Rough figures, taken from calculations and perturbed at random

| crystal | symmetry | system | method | remark | result |
|---|---|---|---|---|---|
| diamond cubic Si | Fd-3m | nitrogen replacing a silicon atom paired with a hydrogen interstitial | approximate HSE06 | - | binding energy of the pair in charge state 0 2.29 eV |
| monoclinic HfO2 | P21/c | F substituting for O next to a single O vacancy | approximate HSE06 | - | reaction energy gain for F_O(+1) + v_O(+2) → F_O–v_O(+3) -0.52 eV |
| 4H-SiC | - | Al on Si's site next to Mg on Si's site | approximate HSE06 | - | binding energy of the pair in charge state -2 -0.33 eV |
| wurtzite ZnO | P63mc | Na occupying one Zn site as a nearest neighbour of an empty O lattice site | approximate HSE06 | a level of Na_Zn may be missing | neutral-state association energy 1.77 eV |
| bixbyite In2O3 | - | Ge on In's site next to N on O's site | approximate HSE06 | - | Fermi-level-dependent binding energy at the conduction band's bottom 0.74 eV |
| zinc-blende GaAs | F-43m | In substituting for Ga in the first coordination shell of Cu occupying one Ga site | approximate HSE06 | - | binding energy of the complex formed via Cu_Ga(-2) + In_Ga(0) → Cu_Ga–In_Ga(-2) -0.26 eV |
| wurtzite AlN | P63mc | Zn-on-Al substitution immediately neighbouring Ga on the Al sublattice | approximate HSE06 | - | association energy for Ga_Al(0) + Zn_Al(-1) → Ga_Al–Zn_Al(-1) 0.22 eV |
| cassiterite (SnO2) | - | interstitial H atom immediately neighbouring F on the O sublattice | approximate HSE06 | - | complex binding energy for total charge +2 -0.55 eV |
| 2H-MoS2 | - | Ta_Mo substitution beside a nitrogen atom occupying a sulfur site | approximate HSE06 | - | binding energy (Fermi level at the valence band's top) 0.38 eV |
| cubic InP | F-43m | vacant P site with the Zn_In substitutional defect as its nearest neighbour | approximate HSE06 | - | binding energy for E_F pinned at the conduction band's bottom -0.15 eV |
| cubic BN | - | substitutional S on the N site immediately neighbouring substitutional Si on the B site | approximate HSE06 | - | complex binding energy with E_F at the conduction band's bottom 0.34 eV |
| baddeleyite (ZrO2) | - | Hf on Zr's site next to N on O's site | approximate HSE06 | - | pair binding energy at total charge +4 -0.15 eV |
| In0.5Ga0.5As, with In and Ga in alternate (001) planes (the real alloy is mostly random) | - | beryllium replacing a gallium atom paired with beryllium at a gallium site | approximate HSE06 | Be_Ga–Be_Ga(-2) can rearrange into a lower defect | pair binding energy (Be_Ga(-1) + Be_Ga(-1) → Be_Ga–Be_Ga(-2)) -0.29 eV |
| crystalline InGaZnO4, with Ga and Zn ordered in rows | - | W_In substitutional defect as a nearest neighbour of an extra O atom between lattice sites | approximate HSE06 | W_In(+3) may not be converged | binding energy (positive if they attract) (W_In(+3) + O_i(0) → W_In–O_i(+3)) 0.17 eV |
| α-Al2O3 | - | C on Al's site next to Y on Al's site | approximate HSE06 | - | complex binding energy, C_Al(+2) + Y_Al(0) → C_Al–Y_Al(+2) 0.45 eV |
| anatase TiO2 | I41/amd | Mg at a site normally held by Ti directly beside Al occupying one Ti site | approximate HSE06 | the host may rearrange around Al_Ti–Mg_Ti(0) | neutral complex dissociation energy 1.82 eV |
| wurtzite GaN | - | nearest-neighbour configuration of the Zn_Ga substitutional defect and substitutional Ge on the Ga site | approximate HSE06 | - | binding energy (positive if they attract) (Fermi level at mid-gap) 0.51 eV |
| monoclinic Ga2O3 | - | Ca on Ga's site next to interstitial Ga | approximate HSE06 | - | binding energy with pair and constituents neutral 4.67 eV |
| α-quartz SiO2 | - | complex of Zr replacing a Si atom and an extra, interstitial K atom | approximate HSE06 | - | fixed-charge binding energy for Zr_Si(0) + K_i(+1) → Zr_Si–K_i(+1) 0.51 eV |
| zinc-blende SiGe | F-43m | As on Si's site next to Sn on Ge's site, an ordered alloy | approximate HSE06 | As_Si–Sn_Ge(+1) can rearrange into a lower defect; Sn_Ge(0) can rearrange into a lower defect | binding energy of the +1 complex -0.16 eV |
| germanium | - | As-on-Ge substitution in the first coordination shell of the O interstitial | approximate HSE06 | - | neutral complex dissociation energy 0.38 eV |
| cuprite Cu2O | - | complex of chlorine in place of one oxygen atom and a nitrogen atom occupying an oxygen site | approximate HSE06 | Cl_O–N_O(-1) has rearranged away from the named sites; Cl_O–N_O can rearrange into a lower defect | binding energy of the complex formed via Cl_O(0) + N_O(-1) → Cl_O–N_O(-1) 0.38 eV |
| rhombohedral perovskite LaAlO3 | - | vacancy of O next to interstitial H | approximate HSE06 | the atom fills the vacancy | binding energy with the Fermi level at mid-gap 1.67 eV |
| zinc-blende ZnS | F-43m | complex of Na replacing a Zn atom and a H_i interstitial | approximate HSE06 | - | energy lowering upon pairing, Na_Zn(-1) + H_i(-1) → Na_Zn–H_i(-2) -0.31 eV |